Estimated by a model fitted to DFT

{"compound": "cubic NbO(100)/tetragonal Ga2Te5(121) interface", "method": "surrogate r2SCAN+rVV10", "remark": "this method failed a lab check: work of separation", "ideal work of separation (W_sep) [J/m^2]": 2.31}
{"compound": "tetragonal Sn(101)/tetragonal PaAs2(001) interface", "method": "surrogate r2SCAN+rVV10", "ideal work of separation (W_sep) [J/m^2]": 1}
{"compound": "orthorhombic CuTe(001)/cubic ZnS(111)A interface", "method": "surrogate r2SCAN+rVV10", "remark": "this method failed a lab check: work of separation", "ideal work of separation (W_sep) [J/m^2]": 0.28}
{"compound": "rhombohedral PtCoO2(01-12)/rhombohedral RbLaSe2(10-14) interface", "method": "surrogate r2SCAN+rVV10", "remark": "this method failed a lab check: work of separation", "ideal work of separation (W_sep) [J/m^2]": 0.89}
{"compound": "monoclinic SrBi2O4(100)/tetragonal OsAl2(001) interface", "method": "surrogate r2SCAN+rVV10", "ideal work of separation (W_sep) [J/m^2]": 1.02}
{"compound": "cubic TiC(100)/hexagonal Ti2InN(0001) interface", "method": "surrogate r2SCAN+rVV10", "ideal work of separation (W_sep) [J/m^2]": 4.17}
{"compound": "cubic HoAuSn(110)/cubic K2S(111) interface", "method": "surrogate r2SCAN+rVV10", "ideal work of separation (W_sep) [J/m^2]": 0.55}
{"compound": "Pm-3m RuAl(100) on Pm-3m BaMoO3(110)", "method": "surrogate r2SCAN+rVV10", "ideal work of separation (W_sep) [J/m^2]": 2.58}
{"compound": "cubic BaMoO3(110)/hexagonal MoS2(0001) interface", "method": "surrogate r2SCAN+rVV10", "remark": "this method failed a lab check: work of separation", "ideal work of separation (W_sep) [J/m^2]": 0.5}
{"compound": "orthorhombic Cu3Al(100)/cubic Ca(111) interface", "method": "surrogate r2SCAN+rVV10", "ideal work of separation (W_sep) [J/m^2]": 2.12}
{"compound": "orthorhombic PtSi(101)/tetragonal Bi2O2Se(101) interface", "method": "surrogate r2SCAN+rVV10", "remark": "this method failed a lab check: work of separation", "ideal work of separation (W_sep) [J/m^2]": 0.93}
{"compound": "cubic Cu(100)/cubic Co2MnAl(100) interface", "method": "surrogate r2SCAN+rVV10", "ideal work of separation (W_sep) [J/m^2]": 3.33}
{"compound": "Sn(100) on ZnO(11−20) (wurtzite structure)", "method": "surrogate r2SCAN+rVV10", "remark": "this method failed a lab check: a work of adhesion's change between two substrates", "separation work [J/m^2]": 0.88}
{"compound": "tetragonal MoO2(101)/cubic NbIr3(111) interface", "method": "surrogate r2SCAN+rVV10", "ideal work of separation (W_sep) [J/m^2]": 3.4}
{"compound": "Pb(001) deposited on Ti-terminated 312 MAX-structured Ti3SiC2(0001)", "method": "surrogate r2SCAN+rVV10", "remark": "this method has passed no lab check, and failed one on pairs that react", "separation work [J/m^2]": 2.49}
{"compound": "Zn(0001) deposited on HfO2(001) (baddeleyite type)", "method": "surrogate r2SCAN+rVV10", "remark": "this method failed a lab check: a work of adhesion's change between two substrates", "separation work [J/m^2]": 0.76}
{"compound": "trigonal La2O3(01-11)/rhombohedral NaLuS2(0001) interface", "method": "surrogate r2SCAN+rVV10", "ideal work of separation (W_sep) [J/m^2]": 0.6}
{"compound": "tetragonal TiAl3(001)/cubic TmAu(100) interface", "method": "surrogate r2SCAN+rVV10", "ideal work of separation (W_sep) [J/m^2]": 2.96}
{"compound": "cubic Au(100)/hexagonal Ti(10-10) interface", "method": "surrogate r2SCAN+rVV10", "ideal work of separation (W_sep) [J/m^2]": 4.14}
{"compound": "cubic SrZrO3(110)/monoclinic Cu2GeS3(010) interface", "method": "surrogate r2SCAN+rVV10", "ideal work of separation (W_sep) [J/m^2]": 0.93}
{"compound": "cubic PdAs2(111)/hexagonal Cr2AlC(0001) interface", "method": "surrogate r2SCAN+rVV10", "ideal work of separation (W_sep) [J/m^2]": 3.62}
{"compound": "P43212 Y2Ge2O7(001) on I4/mmm Na2HgO2(001)", "method": "surrogate r2SCAN+rVV10", "ideal work of separation (W_sep) [J/m^2]": 0.88}
{"compound": "tetragonal MnPd(101)/tetragonal Hf3Te2(001) interface", "method": "surrogate r2SCAN+rVV10", "ideal work of separation (W_sep) [J/m^2]": 1.03}
{"compound": "cubic NdMg2(111)/cubic Ni(111) interface", "method": "surrogate r2SCAN+rVV10", "ideal work of separation (W_sep) [J/m^2]": 3.19}
{"compound": "tetragonal ZrSiO4(110)/rhombohedral CsICl2(10-11) interface", "method": "surrogate r2SCAN+rVV10", "ideal work of separation (W_sep) [J/m^2]": 0.66}
{"compound": "I41/amd Mo2N(100) on F-43m AlSb(111)A", "method": "surrogate r2SCAN+rVV10", "remark": "this method failed a lab check: work of separation", "ideal work of separation (W_sep) [J/m^2]": 1.82}
{"compound": "hexagonal Zr(10-10)/cubic CoSi(110) interface", "method": "surrogate r2SCAN+rVV10", "ideal work of separation (W_sep) [J/m^2]": 3.91}
{"compound": "Pnma Pt3Ge2(001) on P42/nmc ZrO2(101)", "method": "surrogate r2SCAN+rVV10", "remark": "this method failed a lab check: work of separation", "ideal work of separation (W_sep) [J/m^2]": 0.65}
{"compound": "P4/mmm NbRu(101) on Pbcn AlTaO4(010)", "method": "surrogate r2SCAN+rVV10", "remark": "this method failed a lab check: work of separation", "ideal work of separation (W_sep) [J/m^2]": 2.37}
{"compound": "Fm-3m Pd(100) on Immm Sr2PdO3(001)", "method": "surrogate r2SCAN+rVV10", "remark": "this method failed a lab check: work of separation", "ideal work of separation (W_sep) [J/m^2]": 1.09}
{"compound": "hexagonal WS2(0001)/orthorhombic BaTiO3(100) interface", "method": "surrogate r2SCAN+rVV10", "ideal work of separation (W_sep) [J/m^2]": 0.54}
{"compound": "hexagonal NbB2(10-11)/tetragonal PrOCl(001) interface", "method": "surrogate r2SCAN+rVV10", "remark": "this method failed a lab check: work of separation", "ideal work of separation (W_sep) [J/m^2]": 0.45}